Estimated by a model fitted to DFT

rhombohedral LiPb(10-11) on top of tetragonal K2PtCl4(201) by ML-estimated r2SCAN+rVV10 (remark: this method failed a lab check: work of separation) => ideal work of separation 0.66 J/m^2
hexagonal Y5Ge3(0001) on top of hexagonal CrSb(0001) by ML-estimated r2SCAN+rVV10 => ideal work of separation 2.5 J/m^2
cubic NiMnSb(111) on top of hexagonal InN(10-10) by ML-estimated r2SCAN+rVV10 (remark: this method failed a lab check: work of separation) => ideal work of separation 2.47 J/m^2
tetragonal Mn2Au(103) on top of rhombohedral NaTlO2(10-14) by ML-estimated r2SCAN+rVV10 (remark: this method failed a lab check: work of separation) => ideal work of separation 2.62 J/m^2
P63/mmc Ru(0001) on R-3m CaCN2(11-20) by ML-estimated r2SCAN+rVV10 (remark: this method failed a lab check: work of separation) => ideal work of separation 1.07 J/m^2
tetragonal ZrS(001) on top of cubic Si(100) by ML-estimated r2SCAN+rVV10 (remark: this method failed a lab check: work of separation) => ideal work of separation 0.91 J/m^2
cubic ZrOS(100) on top of tetragonal Cu2ZnSnSe4(001) by ML-estimated r2SCAN+rVV10 => ideal work of separation 1.74 J/m^2
C2/m CuAl(001) on P21/c As2S3(010) by ML-estimated r2SCAN+rVV10 (remark: this method failed a lab check: work of separation) => ideal work of separation 1.06 J/m^2
η′-Cu6Sn5(001) on top of tetragonal Mn3Ga(001) by ML-estimated r2SCAN+rVV10 => ideal work of separation 2.69 J/m^2
RhSi(001) (FeSi type) with a Ga(010) overlayer by ML-estimated r2SCAN+rVV10 (remark: this method has passed no lab check, and failed one on pairs that react) => ideal work of separation 2.16 J/m^2
MgF2(100) (rutile type) with an Al3Sc(111) overlayer by ML-estimated r2SCAN+rVV10 (remark: this method failed a lab check: a work of adhesion's change between two substrates) => ideal work of separation 0.33 J/m^2
F-43m TiCoSb(110) on Pnnm InS(100) by ML-estimated r2SCAN+rVV10 => ideal work of separation 1.74 J/m^2
orthorhombic VB(010) on top of tetragonal WB(112) by ML-estimated r2SCAN+rVV10 => ideal work of separation 5.13 J/m^2
Fm-3m YSb(100) on Pm-3m HoRh(110) by ML-estimated r2SCAN+rVV10 => ideal work of separation 1.67 J/m^2
tetragonal WO3(001) on top of rhombohedral Sb2Te3(0001) by ML-estimated r2SCAN+rVV10 => ideal work of separation 0.28 J/m^2
cubic BeSe(110) on top of monoclinic Zn3Mo2O9(001) by ML-estimated r2SCAN+rVV10 => ideal work of separation 0.7 J/m^2